Q: What does ML-r2SCAN shifted to the HSE06 gap give for trigonal BeZn2As2 (P-3m1)?
A: The real refractive index (589 nm) is 4.48.

Q: What does ML-r2SCAN+rVV10 give for monoclinic C6H6N10O10 (Cc)?
A: The energy separation to the next conduction band is 0.00 eV.

Task: estimate the ML-r2SCAN result for monoclinic NaSr2ReN4 (P21/m).
Answer: characteristic Debye temperature Θ 334 K

Task: estimate the ML-r2SCAN result for trigonal Y2ScRh3 (P-3m1).
Answer: R(450 nm) 31.9 %

Q: What does ML-r2SCAN+rVV10 give for MoSO (P1)?
A: The magnetic moment per atom is 0.000 Bohr magnetons per atom.

Task: estimate the ML-r2SCAN result for monoclinic Si3Te5S (P21/c) (T = 300 K).
Answer: median lifetime of heat-carrying phonons 14.4 ps

Q: What does ML-r2SCAN+rVV10 and r2SCAN give for Li2SnAs2 (Ibam)?
A: The mean longitudinal optical phonon energy is 30.5 meV.

Q: What does ML-r2SCAN give for WRh5Pd2 (I4/mmm)?
A: The single-crystal elastic constant C33 is 370 GPa.

Task: estimate the ML-r2SCAN result for tetragonal Ca2MgIn4Ga3 (P-4m2).
Answer: imaginary part of the interband dielectric function at 5 eV 3.90

Task: estimate the ML-r2SCAN, against HSE06's band edges result for interstitial copper in monoclinic InB3O6 (C2).
Answer: deepest defect level measured from the nearest band edge 1.79 eV

Task: estimate the ML-r2SCAN+rVV10 result for monoclinic Hf2H5N3OS (P21/c).
Answer: predicted smallest direct gap 3.01 eV

Task: estimate the ML-r2SCAN result for cubic Cu6SbGeS8 (F-43m).
Answer: solar-weighted absorptance of an optically thick sample 70.7 %

Task: estimate the ML-r2SCAN+rVV10 result for monoclinic Mo2TaSe6 (C2/m).
Answer: reflectance at the dip 34.7 %

Task: estimate the ML-r2SCAN+rVV10 and r2SCAN result for monoclinic Ag2CdSiSSe3 (Cm).
Answer: Fröhlich polaron coupling constant for holes 1.07

Q: What does ML-HSE06 with spin–orbit coupling give for an AlAs0.25P0.3125Sb0.4375/In0.9375Ga0.0625As0.125P0.875 heterostructure (substrate: InP(001))?
A: The predicted bandgap of In0.9375Ga0.0625As0.125P0.875 is 1.23 eV.

Q: What does ML-r2SCAN give for orthorhombic Ba2Cu4Sn4Mo6Ir3Rh27 (Cmm2)?
A: The plasmonic quality factor −ε1/ε2 at 633 nm is 0.10.